Properties predicted by machine learning for materials that may not exist:

ML-r2SCAN meta-GGA run on GaPtY in No. 189 (remark: without LO-TO splitting) finished: highest optical phonon frequency at Γ = 199 cm-1
ML-r2SCAN meta-GGA run on CsGa(CO3)(OH)2 in No. 74 (remark: without LO-TO splitting) finished: highest optical phonon frequency at Γ = 3520 cm-1
ML-r2SCAN meta-GGA run on Pd2Pr2O3S2 in No. 25 (remark: without LO-TO splitting) finished: highest optical phonon frequency at Γ = 539 cm-1
ML-r2SCAN meta-GGA run on NaAgP2F14 in Pna21 (remark: without LO-TO splitting) finished: highest optical phonon frequency at Γ = 951 cm-1